Estimated by a model fitted to DFT

When a Be atom occupying a B lattice site neighboring a Sc atom occupying a B lattice site (BeB–ScB) in cubic BAs in F-43m is calculated with ML-estimated hybrid DFT (HSE06) (remark: shallow levels aren't counted), the (0/−) CTL above the VBM is 0.23 eV. When a Br atom occupying a N lattice site neighboring F at an interstitial site (Br_{N}–F_{i}) in GaN is calculated with ML-estimated hybrid DFT (HSE06), the pair binding energy (neutral pair from neutral constituents, positive if bound) is 3.32 eV. When a Sn atom occupying a Zn lattice site neighboring a Sn atom occupying a Zn lattice site (SnZn–SnZn) in ZnSe is calculated with ML-predicted hybrid DFT (HSE06), the pair binding energy ((Sn_{Zn}–Sn_{Zn})•• formed from Sn_{Zn}× + Sn_{Zn}••, positive if bound) is 0.36 eV. When a Nb atom occupying a Hf lattice site neighboring Fe at an interstitial site (Nb_{Hf}–Fe_{i}) in ferroelectric orthorhombic HfO2 is calculated with estimated hybrid DFT (HSE06) (remark: shallow levels aren't counted), the (4−/5−) CTL below the CBM is 0.16 eV. We ran ML-estimated hybrid DFT (HSE06) on a Mg atom occupying a Si lattice site neighboring N at an interstitial site (Mg_{Si}–N_{i}) in 4H-SiC in P63mc and found that its pair binding energy ((Mg_{Si}–N_{i})• formed from Mg_{Si}× + N_{i}•, positive if bound) is 2 eV. We ran ML-hybrid DFT (HSE06) on O on Al's site next to Sn on Al's site in theta-Al2O3 in C2/m (remark: shallow levels aren't counted) and found that its (0/−) CTL below the CBM is 2.31 eV. When In_{i} diffusion in rutile SnO2 (charge state +1) is calculated with surrogate DFT (r2SCAN), the migration barrier is 0.61 eV. We ran ML-hybrid DFT (HSE06) on Mg on B's site next to P on N's site in h-BN in P63/mmc and found that its pair binding energy ((Mg_{B}–P_{N})• formed from Mg_{B}• + P_{N}×, positive if bound) is 2.77 eV. When W_{i} diffusion in CdTe (charge state 0) is calculated with ML-estimated hybrid DFT (HSE06), the migration barrier is 1.01 eV. When a Nb atom occupying a Ga lattice site neighboring a Ti atom occupying a Zn lattice site (NbGa–TiZn) in InGaZnO4 in P2/m (ordered alloy phase) is calculated with surrogate hybrid DFT (HSE06), the pair binding energy (EF at the VBM, positive if bound) is -1.01 eV. When an In atom occupying a La lattice site neighboring a S atom occupying an O lattice site (InLa–SO) in rhombohedral LaAlO3 in R-3c is calculated with surrogate hybrid DFT (HSE06), the pair binding energy (EF at the VBM, positive if bound) is 0.73 eV. We ran surrogate hybrid DFT (HSE06) on Al on C's site next to interstitial F in C in Fd-3m and found that its pair binding energy ((Al_{C}–F_{i})′′ formed from Al_{C}′ + F_{i}′, positive if bound) is -0.97 eV. We ran ML-predicted hybrid DFT (HSE06) on F on O's site next to Mg on Zr's site in HfZrO4 in Pc (an ordered alloy) (remark: shallow levels aren't counted) and found that its (+/−) CTL above the VBM is 1 eV. We ran ML-estimated DFT (r2SCAN) on vacancy-assisted diffusion of substitutional C on Ti sites in TiN and found that its migration barrier is 3.62 eV. We ran ML-estimated hybrid DFT (HSE06) on a Zn atom occupying a Ga lattice site neighboring Cu at an interstitial site (Zn_{Ga}–Cu_{i}) in β-Ga2O3 in C2/m and found that its pair binding energy (EF at the CBM, positive if bound) is 0.72 eV. When a Ba atom occupying a Be lattice site neighboring a Be-site vacancy (BaBe–VBe) in bromellite (BeO) is calculated with estimated hybrid DFT (HSE06) (remark: shallow levels aren't counted), the (2+/+) CTL above the VBM is 0.41 eV.